{"formula": "Ba₃Cr₄O₉", "sg": "R32, no. 155", "xc": "ML-DFT (r2SCAN)", "sub-bandgap reflectance": 0.147}
{"formula": "Sr₇CaU₄Cu₄O₂₄", "sg": "Cmm2, no. 35", "xc": "ML-hybrid DFT (HSE06)", "sub-bandgap reflectance": 0.116}
{"formula": "TaSnO₄", "sg": "Cmcm, no. 63", "xc": "ML-hybrid DFT (HSE06)", "sub-bandgap reflectance": 0.133}
{"formula": "Y₃Lu₃TaNbO₁₄", "sg": "Cmcm, no. 63", "xc": "ML-hybrid DFT (HSE06)", "sub-bandgap reflectance": 0.116}